Estimates, from a fitted model

For each compound: ML-estimated highest phonon frequency [cm⁻¹]; ML-estimated bulk modulus B [GPa]; ML-estimated Debye temperature [K]; ML-estimated coefficient of thermal expansion [10⁻⁶/K]
MgY2BaO5: 670 124 460 11.3
As6NiSr4: 260 47.2 244 16.1
SH4Zn(CS)4 (I41/a): 2800 11.5 223 24.1
Be0.97Zn0.03Lu1.9917Cr0.0067Fe0.0016O4: 930 159 416 7.1
FeScCa2O5: 720 131 519 10.7
AuCeC2: 1300 105 257 10.4
InNaMgO3: 570 119 529 13.6
CrSeI: 280 20.2 195 17.9
Mg2As1.52P0.48O7: 1100 107 557 7.1
RuIn2: 230 127 315 12.9
CsNdW2O8: 930 97 294 10.3
HEuW2O8: 1500 105 336 9.0
V3PrCs9AsS16: 530 18.2 163 24.4
NaCs2SmF6: 450 35.5 248 30.9
Ag3SbGa2Se6: 250 40.9 174 10.1
Be2SrAs2: 510 69 393 11.3
Ir4Cu3SrO12: 670 229 387 8.1
Ba3Bi2Se2: 160 35.6 161 17.0
CaRbAs: 220 25.7 201 21.9
carbon ditelluride: 1100 8.9 113 22.9
GaTe3: 230 24.5 178 18.2
Co7HoO12: 690 235 584 8.8
Pt3P2S8: 670 19.3 177 15.3
CrTb2S4: 370 75 292 11.2
SnTe2Pt (R3m, #160): 170 62 177 11.7
TbSbPt: 160 114 251 9.8
K2P3 (Fmmm, #69): 520 20.1 267 26.3
Ag4HgP0.5As1.5: 270 71 156 21.0
HfTbAs: 210 98 253 10.0
Cu4TaHo: 250 127 276 12.0
Ti3CsS6: 430 36.0 269 19.7
Fe2PdSe4 (C2/m, #12): 260 43.8 213 19.7